{"formula": "Ca2GaC2N5", "sg": "Pmn2_1", "xc": "ML-r²SCAN", "energy of formation [eV per atom]": -0.78}
{"formula": "Bi6PtTe2", "sg": "P-3m1", "xc": "ML-r²SCAN", "shear modulus [GPa]": 12.5}
{"formula": "tetragonal double perovskite GaSr2SbO6", "case": "antimony antisite on the gallium site (SbGa)", "xc": "ML-r²SCAN with HSE06 band edges", "remark": "further charges may be stable", "transition level above valence band (0/-1) [eV]": 3.59}
{"formula": "Mo12Sc3CaSe12S4", "sg": "P-1", "xc": "ML-r²SCAN and r²SCAN+rVV10", "static permittivity": 20.7}
{"formula": "MgTbB5O10", "sg": "P2_1/c", "xc": "ML-r²SCAN", "hole mass [m_e]": 11.1}
{"formula": "amorphous Zr0.7Sn0.3O2–GaN interface", "xc": "ML-r²SCAN with hybrid band edges", "remark": "a learned potential made the glass; this method failed a lab check", "electron barrier [eV]": 0.49}
{"formula": "Sn2Pd9Y(110)", "sg": "P4/mmm", "xc": "ML-r²SCAN", "work function [eV]": 4.23}
{"formula": "R-3m Sr3P2O8(0001) on P21/c SrNb2O6(010)", "xc": "ML-r²SCAN+rVV10 with HSE06 band edges", "valence offset (film less substrate) [eV]": 0.57}
{"formula": "K2SeS2O6", "sg": "P2_1/c", "case": "at 300 K", "xc": "ML-r²SCAN+U", "isotopically pure lattice thermal conductivity [W/(m K)]": 0.60}
{"formula": "YAu in contact with O-terminated diamond(110)", "xc": "ML-r²SCAN", "interface energy [J/m²]": -3.28}
{"formula": "SiO2/HfO2 (amorphous, oxide dipole layer with Mo/Al = 75/25)", "xc": "ML-r²SCAN", "remark": "a learned potential made the glass; this method failed a lab check; the HfO2 is largely crystalline", "threshold shift [V]": -0.076}
{"formula": "Ru", "sg": "P6_3/mmc", "case": "dilute solid solution of barium", "xc": "ML-r²SCAN", "heat of solution from its element [eV]": 6.11}
{"formula": "amorphous As47Al47Mg6 oxide", "xc": "an ML model of a learned potential", "density [g/cm³]": 3.30}
{"formula": "interface of InGaAs (56.25% In) with Al0.1875Ga0.8125As0.125Sb0.875, (001) orientation, at the in-plane lattice constant of GaP", "xc": "ML-HSE06 + SOC", "remark": "this method failed a lab check", "electron barrier from the first layer into the second [eV]": 0.23}
{"formula": "glassy Si0.86La0.14O0.772N0.772", "xc": "ML-r²SCAN+rVV10", "remark": "a learned potential made the glass", "Young's modulus [GPa]": 137}
{"formula": "Al in Ru at 400 K", "xc": "ML-r²SCAN", "free energy of segregation to grain boundaries [eV]": -0.37}
{"formula": "Al2AgLa(112)", "sg": "Cmcm", "xc": "ML-r²SCAN", "surface energy [J/m²]": 1.08}
{"formula": "film of Ni(001) on Li3PO4(010)", "xc": "ML-r²SCAN+rVV10", "remark": "this method failed a lab check", "work of separation [J/m²]": 0.80}
{"formula": "Hg15CaTe8S8(20-3)", "sg": "C2", "xc": "ML-r²SCAN", "surface energy [J/m²]": 0.19}
{"formula": "ZnCa2Te3", "sg": "Cc", "xc": "ML-DD-r²SCANH with spin-orbit coupling", "predicted band gap [eV]": 3.44}
{"formula": "ZrCo2O4", "sg": "P4_122", "xc": "ML-r²SCAN+U", "predicted band gap [eV]": 2.82}
{"formula": "CuKC2", "sg": "P4_2/mmc", "xc": "ML-HSE", "predicted band gap [eV]": 2.93}
{"formula": "Na3MoO5", "sg": "I4/mmm", "case": "neutral Mo vacancy, Mo-rich", "xc": "ML-r²SCAN", "defect formation energy [eV]": 11.53}
{"formula": "glassy 53.5MgO-39.6SiO2-7Sc2O3 (mol%)", "xc": "ML-r²SCAN", "remark": "a learned potential made the glass", "predicted gap with tail states [eV]": 4.28}
{"formula": "Ga3CuAg2(110)", "sg": "C2", "xc": "ML-r²SCAN", "surface energy [J/m²]": 0.79}
{"formula": "Bi4As2Te3", "sg": "P-3m1", "case": "neutral tellurium monovacancy (VTe), Te-rich", "xc": "ML-r²SCAN", "defect formation energy [eV]": 1.51}
{"formula": "NbSe2 contact to 1L Bi2Te3", "xc": "ML-r²SCAN+rVV10 with HSE06 band edges", "remark": "this method failed a lab check", "electron barrier [eV]": 0.37}
{"formula": "Be2MgS3(010)", "sg": "Imm2", "xc": "ML-r²SCAN", "ionization potential [eV]": 6.63}
{"formula": "Pb3GeSe4", "sg": "Pm-3m", "xc": "ML-r²SCAN+rVV10", "shear modulus [GPa]": 33.1}
{"formula": "Ba2Sb2O5", "sg": "P2_1/c", "xc": "ML-HSE06, on the structure from r²SCAN+rVV10", "electronic permittivity in HSE06": 4.28}
{"formula": "Al2MgSiAs4", "sg": "Pmc2_1", "xc": "ML-r²SCAN", "energy of formation [eV per atom]": -0.51}
{"formula": "Ru2Os6Sn5Ca2", "sg": "P-4m2", "xc": "ML-r²SCAN", "plasma frequency [eV]": 2.42}